SrCa₃InTeP₃ in P6₃mc / ML-HSE06 hybrid DFT / predicted band gap 1.53 eV
largely disordered Zr3Ni on amorphous HfO2 with 4.5 O/nm² between them / ML-r2SCAN meta-GGA (remark: a learned potential made the glass) / unrelaxed work of separation 3.73 J/m²
NiFeC in P4/mmm / ML-HSE06 hybrid DFT / predicted band gap 0.00 eV
Y6Al8Si2Ru6C3 in C2/m / ML-r2SCAN meta-GGA / shear modulus 71 GPa
Fe₄CuZn₃ in Im-3m / ML-r2SCAN meta-GGA / predicted band gap 0.00 eV
β-(AlₓGa₁₋ₓ)₂O₃ (x = 0.625)/β-Al₀.₇₅In₀.₅Ga₀.₇₅O₃ heterostructure (substrate: β-Al₀.₂₅Ga₁.₇₅O₃(010)) / an ML model of a dielectric-dependent hybrid+SOC (remark: this method failed a lab check) / electron barrier from the first layer into the second -1.41 eV
Al₄GaB₃₇F₇ in Imm2 / ML-r2SCAN meta-GGA / shear modulus 132 GPa
Zr₆Mo₂C₅N₂ in Cmmm / ML-DFT (PBEsol) / phonon-limited resistivity at 300 K 34.8 μΩ cm
La₂Fe₁₅Al₂ in R-3m / ML-r2SCAN meta-GGA / plasma frequency 2.86 eV
YTiCu₄Ag₄As₂P₄ in P4/mmm / ML-r2SCAN meta-GGA / formation energy -0.34 eV per atom
Si₀.₇₄Ti₀.₂₆O₀.₇₆N₀.₈₃ glass / ML-r²SCAN+rVV10 (remark: a learned potential made the glass) / formation energy -2.00 eV/atom
P-6m2 WC(10-11) on Pnnm Zr2Se(010) / ML-r²SCAN+rVV10 (remark: this method failed a lab check) / work of separation 3.63 J/m²
WCo5Ga4 in P4/mmm / ML-r2SCAN meta-GGA / plasma frequency 3.68 eV
Ag2Ga2Te3Se in C2, interstitial H / an ML model of the study of a defect (r²SCAN+rVV10, against HSE06's band edges) (remark: further charges may be stable) / defect's formation energy in mid-gap, under the growth that favours it 1.76 eV
Tb₂MgGe₃ in Pnma / ML-r2SCAN meta-GGA / plasma frequency 1.85 eV
LaCo3CuC in P6/mmm / ML-r2SCAN meta-GGA / plasma frequency 2.19 eV
LiGaTiGeO₆ in P3 / ML-r2SCAN meta-GGA / predicted band gap 3.51 eV
Ta3Ge in P42/n, Ta and Ge on each other's sites, charge: 0 / ML-r2SCAN meta-GGA / energy to exchange two nearby atoms 3.07 eV
amorphous SiO₂/HfO₂ gate stack with 75% Na–25% Al oxide dipole layer / ML-r2SCAN meta-GGA (remark: a learned potential made the glass; this method failed a lab check; the HfO2 is largely crystalline) / threshold shift -1.206 V
Ni₇Pt(100) surface in Fm-3m / ML-r2SCAN meta-GGA / adsorption energy of H by r2SCAN -0.69 eV
film of Fm-3m Ag(111) on Ia-3 Gd₂O₃(110) / ML-r²SCAN+rVV10 (remark: this method failed a lab check) / work of separation 0.83 J/m²
La₈YBe₃S₆N₇ in C2/c / ML-r2SCAN meta-GGA (remark: without LO-TO splitting) / highest zone-center phonon 819 cm⁻¹
ScGaSnGe2Te in P4/nmm / ML-r²SCAN+rVV10 / formation energy -0.39 eV per atom
W(110) in contact with La₂O₃(0001) / ML-r²SCAN+rVV10 with HSE06 band edges / electron barrier 1.45 eV